Surrogate-model predictions for materials that may not exist

compound & functional & remark & result \\
\hline
film of Ba$_{4}$As$_{2}$O(101) on Ca$_{2}$PI(0001) & ML-r2SCAN+rVV10 with HSE06 band edges & - & band offset VBM(Ba$_{4}$As$_{2}$O) − VBM(Ca$_{2}$PI) 1.72 eV \\
Pnma MoO3(100) on Fd-3m MgAl2O4(111) & ML-r2SCAN+rVV10 with HSE06 band edges & - & band offset VBM(MoO$_{3}$) − VBM(MgAl$_{2}$O$_{4}$) -1.69 eV \\
film of BaS(100) on Ba$_{3}$V$_{2}$O$_{8}$(0001) & ML-r2SCAN+rVV10 with HSE06 band edges & - & band offset VBM(BaS) − VBM(Ba$_{3}$V$_{2}$O$_{8}$) 2.18 eV \\
P-62m SrAs(10-10) on F-43m TiPtGe(100) & ML-r2SCAN+rVV10 with HSE06 band edges & - & band offset VBM(SrAs) − VBM(TiPtGe) -0.20 eV \\
film of Cu$_{3}$NbSe$_{4}$(100) on SrO$_{2}$(001) & ML-r2SCAN+rVV10 with HSE06 band edges & - & band offset VBM(Cu$_{3}$NbSe$_{4}$) − VBM(SrO$_{2}$) 1.19 eV \\
F-43m ZnSe(110) on R-3m Ba3Nb2O8(0001) & ML-r2SCAN+rVV10 with HSE06 band edges & - & band offset VBM(ZnSe) − VBM(Ba$_{3}$Nb$_{2}$O$_{8}$) 0.01 eV \\
film of Cu$_{2}$HgGeS$_{4}$(110) on RbNdO$_{2}$(0001) & ML-r2SCAN+rVV10 with HSE06 band edges & 4f levels left out & band offset VBM(Cu$_{2}$HgGeS$_{4}$) − VBM(RbNdO$_{2}$) -0.30 eV \\
film of KCl(110) on tetragonal BaTiO$_{3}$(110) & ML-r2SCAN+rVV10 with HSE06 band edges & - & band offset VBM(KCl) − VBM(BaTiO$_{3}$) -1.13 eV \\
Fm-3m NaF(100) on P4/nmm Bi2OS2(001) & ML-r2SCAN+rVV10 with HSE06 band edges & - & band offset VBM(NaF) − VBM(Bi$_{2}$OS$_{2}$) -3.52 eV \\
film of CuInTe$_{2}$(001) on GeAsSe(001) & ML-r2SCAN+rVV10 with HSE06 band edges & - & band offset VBM(CuInTe$_{2}$) − VBM(GeAsSe) 0.72 eV \\
film of 4H SiC(0001)A on MoSe$_{2}$(0001) & ML-r2SCAN+rVV10 with HSE06 band edges & - & band offset VBM(SiC) − VBM(MoSe$_{2}$) -0.53 eV \\
film of NdScO$_{3}$(100) on rhombohedral LaAlO$_{3}$(01$\bar{1}$2) & ML-r2SCAN+rVV10 with HSE06 band edges & 4f levels left out & band offset VBM(NdScO$_{3}$) − VBM(LaAlO$_{3}$) -0.85 eV \\
film of SnSe$_{2}$(0001) on GaSe(0001) [P6$_{3}$/mmc] & ML-r2SCAN+rVV10 with HSE06 band edges & - & band offset VBM(SnSe$_{2}$) − VBM(GaSe) -0.86 eV \\
P42/n Ag4SiO4(111) on I41/amd In2S3(001) & ML-r2SCAN+rVV10 with HSE06 band edges & - & band offset VBM(Ag$_{4}$SiO$_{4}$) − VBM(In$_{2}$S$_{3}$) 0.28 eV \\
R-3m Sr3P2O8(0001) on Cmcm CsCuO(100) & ML-r2SCAN+rVV10 with HSE06 band edges & - & band offset VBM(Sr$_{3}$P$_{2}$O$_{8}$) − VBM(CsCuO) -2.43 eV \\
film of PbF$_{2}$(110) on BAsO$_{4}$(100) & ML-r2SCAN+rVV10 with HSE06 band edges & - & band offset VBM(PbF$_{2}$) − VBM(BAsO$_{4}$) 4.05 eV \\
F-43m ZnS(100) on R3m GeTe(11-20) & ML-r2SCAN+rVV10 with HSE06 band edges & - & band offset VBM(ZnS) − VBM(GeTe) -1.51 eV \\
P63mc BeO(10-10) on Fm-3m SrF2(111) & ML-r2SCAN+rVV10 with HSE06 band edges & - & band offset VBM(BeO) − VBM(SrF$_{2}$) 2.15 eV \\
film of CaCl$_{2}$(100) on Ba$_{2}$PdF$_{6}$(100) & ML-r2SCAN+rVV10 with HSE06 band edges & - & band offset VBM(CaCl$_{2}$) − VBM(Ba$_{2}$PdF$_{6}$) 0.04 eV \\
film of Sr$_{4}$As$_{2}$O(001) on rhombohedral Al$_{2}$O$_{3}$(0001), coincidence cell 2 & ML-r2SCAN+rVV10 with HSE06 band edges & - & band offset VBM(Sr$_{4}$As$_{2}$O) − VBM(Al$_{2}$O$_{3}$) 4.00 eV \\
film of K$_{2}$S$_{3}$(010) on AgCd$_{2}$GaS$_{4}$(010) & ML-r2SCAN+rVV10 with HSE06 band edges & - & band offset VBM(K$_{2}$S$_{3}$) − VBM(AgCd$_{2}$GaS$_{4}$) 0.40 eV \\
film of NaCl(100) on hexagonal MoTe$_{2}$(0001) & ML-r2SCAN+rVV10 with HSE06 band edges & - & band offset VBM(NaCl) − VBM(MoTe$_{2}$) -2.52 eV \\
film of RbCl(100) on IrF$_{3}$(10$\bar{1}$1) & ML-r2SCAN+rVV10 with HSE06 band edges & - & band offset VBM(RbCl) − VBM(IrF$_{3}$) -1.76 eV \\
film of NdS$_{2}$(100) on hexagonal BN(0001) & ML-r2SCAN+rVV10 with HSE06 band edges & 4f levels left out & band offset VBM(NdS$_{2}$) − VBM(BN) 0.70 eV \\